Estimated by a model fitted to DFT

[ML-estimated HSE06] BeO (space group P63mc), Ge migration by the vacancy mechanism, wurtzite, on Be's site, paired with a vacancy of Be, charge 0: migration barrier = 2.3 eV
[ML-predicted HSE06] corundum Al2O3 (space group R-3c, No. 167), diffusion of Al-site W via Al vacancies, neutral charge state: migration barrier = 2.98 eV